Approximate values from a learned model.

Compound & Space group & System & Method & Remark & Result \\
\hline
a-SiO$_{2}$/a-HfO$_{2}$ heterostructure with a ternary oxide interlayer of 50 cation% Ca and 50 cation% Ti & - & - & ML-r2SCAN meta-GGA & a learned potential made the glass; this method failed a lab check; the HfO2 is largely crystalline & threshold shift -0.442 V \\
Ca$_{2}$SiSe$_{4}$ & Pnma, orthorhombic & antisite selenium on the silicon sublattice (Se$_\text{Si}$), growth conditions most conducive to defect formation & ML-r2SCAN with HSE06 band edges & further charges may be stable & formation energy with Fermi level in mid gap 1.84 eV \\
interface between OsRu and a-HfO$_{2}$, with 4.5 O/nm² at the interface & - & - & ML-r2SCAN meta-GGA & a learned potential made the glass & unrelaxed work of separation 2.15 J/m² \\
Ca$_{8}$O$_{7}$(O$_{2}$) & Immm, orthorhombic & - & ML-r2SCAN+rVV10 & - & mean electron effective mass 0.83 electron masses \\
Ti3IrSe6 & R-3 & (21-31) surface & ML-r2SCAN meta-GGA & - & work function 4.87 eV \\
SnGe$_{3}$Te$_{4}$I$_{4}$ & R$\bar{3}$m, rhombohedral & - & ML-HSE06 hybrid DFT & - & electronic permittivity 11.6 \\
non-crystalline Co-Zr-Hf-B (28 at.% Zr, 26 at.% Hf and 16 at.% B, balance Co) & - & - & ML-r2SCAN meta-GGA & a learned potential made the glass & formation energy -0.19 eV/atom \\
NbNi6Ga & P-3m1 & - & ML-r2SCAN meta-GGA & - & formation energy -0.27 eV per atom \\